Estimated by a model fitted to DFT

Q: What does ML-estimated r2SCAN+rVV10 give for I4/mmm Sr2TiO4(110) on I4/mcm AgAuF4(101)?
A: The work of separation (WoS) is 0.99 J m⁻².

Q: What does ML-estimated r2SCAN+rVV10 give for F-43m BP(110) on F-43m ZnTe(110)?
A: The work of separation (WoS) is 0.72 J m⁻².

Q: What does ML-estimated r2SCAN+rVV10 give for a film of TiAlN2(001) [rock salt (100)] on cubic GaN(110) (remark: this method failed a lab check: work of separation)?
A: The work of separation (WoS) is 2.26 J m⁻².

Q: What does ML-estimated r2SCAN+rVV10 give for Fm-3m LaTe(100) on P63/mmc Ho(0001)?
A: The work of separation (WoS) is 1.39 J m⁻².

Q: What does ML-estimated r2SCAN+rVV10 give for a film of RuAl(100) on SrF2(111) (remark: this method failed a lab check: work of separation)?
A: The work of separation (WoS) is 0.81 J m⁻².

Q: What does ML-estimated r2SCAN+rVV10 give for a film of AlB2-type YSi2(11-20) on CrI3(0001) (remark: this method failed a lab check: work of separation)?
A: The work of separation (WoS) is 0.58 J m⁻².

Task: estimate the ML-estimated r2SCAN+rVV10 result for Fd-3m HfMo2(100) on Pm-3n V3Sn(100).
Answer: work of separation (WoS) 4.7 J m⁻²

Task: estimate the ML-estimated r2SCAN+rVV10 result for a film of InI(111) on KPrTe2(10-14).
Answer: work of separation (WoS) 0.36 J m⁻²

Q: What does ML-estimated r2SCAN+rVV10 give for I41/amd Sn(110) on P4/mmm FePt(001)?
A: The work of separation (WoS) is 3.03 J m⁻².

Task: estimate the ML-estimated r2SCAN+rVV10 result for a film of InBi(001) on Nb3B2(110).
Answer: work of separation (WoS) 2.48 J m⁻²

Q: What does ML-estimated r2SCAN+rVV10 give for a film of ZrRh3(100) on Cr3C2(001)?
A: The work of separation (WoS) is 5.47 J m⁻².

Task: estimate the ML-estimated r2SCAN+rVV10 result for P-62m TaN(11-20) on Fd-3m Si(100) (remark: this method failed a lab check: work of separation).
Answer: work of separation (WoS) 2.27 J m⁻²

Task: estimate the ML-estimated r2SCAN+rVV10 result for a film of LaNi2(100) on Ta2GaC(0001).
Answer: work of separation (WoS) 3.89 J m⁻²

Q: What does ML-estimated r2SCAN+rVV10 give for P6/mmm HfB2(0001) on Pnma BiCuS2(001) (remark: this method failed a lab check: work of separation)?
A: The work of separation (WoS) is 3.19 J m⁻².

Q: What does ML-estimated r2SCAN+rVV10 give for a film of cubic ZrO2(110) on SrIn2P2(0001)?
A: The work of separation (WoS) is 0.86 J m⁻².

Task: estimate the ML-estimated r2SCAN+rVV10 result for a film of β-W(100) on RuAl(111).
Answer: work of separation (WoS) 5.89 J m⁻²

Q: What does ML-estimated r2SCAN+rVV10 give for a film of Ti2AlN(0001) on cubic CdS(110) (remark: this method failed a lab check: work of separation)?
A: The work of separation (WoS) is 2.83 J m⁻².

Task: estimate the ML-estimated r2SCAN+rVV10 result for a film of Mo3Si(100) on TaNi2(001).
Answer: work of separation (WoS) 4.92 J m⁻²

Q: What does ML-estimated r2SCAN+rVV10 give for a film of NiGe(001) on MnGa(001)?
A: The work of separation (WoS) is 3.23 J m⁻².

Task: estimate the ML-estimated r2SCAN+rVV10 result for a film of HfW2(100) on Si3Ge(112) [diamond structure (110)] (remark: this method failed a lab check: work of separation).
Answer: work of separation (WoS) 4.59 J m⁻²

Q: What does ML-estimated r2SCAN+rVV10 give for a film of cubic TaN(100) on Rb2PtS2(011) (remark: this method failed a lab check: work of separation)?
A: The work of separation (WoS) is 0.68 J m⁻².

Q: What does ML-estimated r2SCAN+rVV10 give for a film of Nb3B2(110) on BaAg2(112)?
A: The work of separation (WoS) is 2.3 J m⁻².

Task: estimate the ML-estimated r2SCAN+rVV10 result for Fm-3m PtSn2(111) on Fm-3m Pt(110).
Answer: work of separation (WoS) 3.32 J m⁻²

Task: estimate the ML-estimated r2SCAN+rVV10 result for a film of Cu3Al(001) on CuAu3(111).
Answer: work of separation (WoS) 2.78 J m⁻²

Task: estimate the ML-estimated r2SCAN+rVV10 result for a film of TiIr3(100) on Si(100) (remark: this method failed a lab check: work of separation).
Answer: work of separation (WoS) 5.86 J m⁻²

Task: estimate the ML-estimated r2SCAN+rVV10 result for P3121 Se(10-10) on Cmce P(010).
Answer: work of separation (WoS) 0.27 J m⁻²

Task: estimate the ML-estimated r2SCAN+rVV10 result for the BaF2(111) (fluorite type)–Sc(0001) interface (remark: this method failed a lab check: a work of adhesion's change between two substrates).
Answer: interfacial cleavage energy 0.93 J m⁻²

Task: estimate the ML-estimated r2SCAN+rVV10 result for a film of WSi2(001) on MgS(100) (remark: this method failed a lab check: work of separation).
Answer: work of separation (WoS) 0.68 J m⁻²

Q: What does ML-estimated r2SCAN+rVV10 give for a film of LaB6(111) on NdMg2(111)?
A: The work of separation (WoS) is 2.16 J m⁻².

Task: estimate the ML-estimated r2SCAN+rVV10 result for a film of Nb3B2(100) on Pd4Se(100).
Answer: work of separation (WoS) 4.56 J m⁻²

Q: What does ML-estimated r2SCAN+rVV10 give for a film of Ni3S2(10-11) on Mg(10-10)?
A: The work of separation (WoS) is 1.42 J m⁻².

Task: estimate the ML-estimated r2SCAN+rVV10 result for P63/mmc Ti3Al(0001) on P63/mmc Na3As(0001) (remark: this method failed a lab check: work of separation).
Answer: work of separation (WoS) 1.18 J m⁻²